None of the values below was calculated or measured; each is a machine-learned estimate of what the named method would yield. Some random noise has been added.

The ML-DFT-HSE06 value of the binding energy of the complex (energy released on pairing) for neutral defects for a defect pair of a substitutional Nb dopant and a substitutional Br dopant in diamond-cubic germanium is 1.6 eV.
The ML-DFT-HSE06 data give the interstitial-to-cluster binding energy for a single AsV defect in silicon (Si) with an extra F atom between lattice sites attached (remark: all defects neutral) as 2.71 eV.
With the ML-DFT-HSE06 functional, the binding energy E_b (energy cost of separating the pair) for neutral pair from neutral constituents for the gold–gallium complex (Au_Si–Ga_Si) in zinc-blende Si0.5Ge0.5 (an ordered alloy) works out to 0.2 eV.
In this work, the trap binding energy (last interstitial only, all species neutral, positive if trapped) for the Au interstitial trapped by the Sn2V cluster in diamond cubic silicon (Fd-3m, no. 227) at the ML-DFT-HSE06 level is about 4.1 eV.
Based on ML-DFT-HSE06, the interstitial-to-cluster binding energy for the complex formed when one Zn atom in an interstitial position joins the vacancy-centred Bi4V cluster in diamond-cubic Ge (Fd-3m) (remark: all defects neutral) is estimated at 1.52 eV.
Question: For the defect in silicon made by adding Pd at an interstitial site to a cluster of one Ge substituted next to a vacancy (remark: all defects neutral), what is the interstitial trapping energy in ML-DFT-HSE06? Answer: 4.4 eV.
Q: What is the ML-DFT-HSE06 interstitial detachment energy (cost of moving the added interstitial far from the cluster, all species neutral) for the Nb interstitial trapped by a complex of one vacancy and three S on adjoining lattice sites in diamond-cubic Ge (Fd-3m)? A: about 2.4 eV.
Method: ML-DFT-HSE06; property: Eb (energy cost of separating the pair) for neutral pair from neutral constituents; structure: Si-site Fe neighboring Si-site vanadium in zincblende GeSi (an ordered alloy); value: 1.0 eV.
Estimated E_bind for neutral defects (energy released on pairing) for Hf on Si's site next to interstitial Zr in zinc-blende SiGe (F-43m, an ordered alloy) (ML-DFT-HSE06): 1.14 eV.
Turning to a vacancy whose nearest neighbours include one Ga and three As in Si-I (remark: all defects neutral), the ML-DFT-HSE06 total vacancy-dopant binding energy amounts to 6.2 eV.
Entry for the Mn<sub>i</sub>–Mn<sub>i</sub> complex in diamond-cubic Ge (Fd-3m, cubic): ML-DFT-HSE06 association energy (neutral defects, positive if bound) = 2.4 eV.
